Surrogate-model predictions

ML-predicted r2SCAN+rVV10 gives Pm-3m BaMoO3(110) on Pa-3 SrN2O6(110) (remark: this method failed a lab check: work of separation) an ideal work of separation of 0.92 J m-2.
ML-predicted r2SCAN+rVV10 predicts that Ti$_{4}$O$_{5}$(100) [I4/m] on a ThGe(100) [Fm-3m] substrate has an ideal work of separation of 1.94 J m-2.
ML-predicted r2SCAN+rVV10 gives a V(110) coating on MgTiO$_{3}$(10−14) (remark: this method failed a lab check: a work of adhesion's change between two substrates) an ideal work of separation of 2.21 J m-2.
ML-predicted r2SCAN+rVV10 gives PtIn$_{2}$(111) [Fm-3m] on a LaRh(001) [Cmcm] substrate an ideal work of separation of 1.88 J m-2.
ML-predicted r2SCAN+rVV10 predicts that P6/mmm ZrB2(10-11) on P63/mmc NiSb(10-10) has an ideal work of separation of 1.61 J m-2.
ML-predicted r2SCAN+rVV10 gives LuS(100) [Fm-3m] on a Bi$_{2}$Al$_{4}$O$_{9}$(010) [Pbam] substrate (remark: this method failed a lab check: work of separation) an ideal work of separation of 1.38 J m-2.
ML-predicted r2SCAN+rVV10 predicts that Pm-3m BaSnO3(110) on P4mm BaTiO3(110) has an ideal work of separation of 3.24 J m-2.
ML-predicted r2SCAN+rVV10 predicts that TaC(100) [Fm-3m] on a Co$_{2}$MnGe(100) [Fm-3m] substrate has an ideal work of separation of 3.52 J m-2.
ML-predicted r2SCAN+rVV10 predicts that Pnnm FeP2(101) on F-43m GaSb(110) has an ideal work of separation of 1.14 J m-2.
ML-predicted r2SCAN+rVV10 predicts that P-6m2 NbN(10-10) on Fd-3m Ge(100) (remark: this method failed a lab check: work of separation) has an ideal work of separation of 1.58 J m-2.
ML-predicted r2SCAN+rVV10 gives MoSi$_{2}$(101) [I4/mmm] on a VN(100) [Fm-3m] substrate an ideal work of separation of 1.79 J m-2.
ML-predicted r2SCAN+rVV10 predicts that a Fe(110) coating on CeO$_{2}$(111) (remark: this method failed a lab check: a work of adhesion's change between two substrates) has an ideal work of separation of 2.25 J m-2.
ML-predicted r2SCAN+rVV10 predicts that a Ti(0001) coating on TaC(001) (remark: this method has passed no lab check, and failed one on pairs that react) has an ideal work of separation of 3.95 J m-2.
ML-predicted r2SCAN+rVV10 gives a Ce(001) coating on C54-structured TiSi$_{2}$(111) (remark: this method has passed no lab check, and failed one on pairs that react) an ideal work of separation of 2.66 J m-2.
ML-predicted r2SCAN+rVV10 gives AuSn(10-11) [P6$_{3}$/mmc] on a Na$_{2}$S(111) [Fm-3m] substrate (remark: this method failed a lab check: work of separation) an ideal work of separation of 0.7 J m-2.
ML-predicted r2SCAN+rVV10 gives LaCuOS(001) [P4/nmm] on a CaSnO$_{3}$(0001) [R-3] substrate an ideal work of separation of 1.14 J m-2.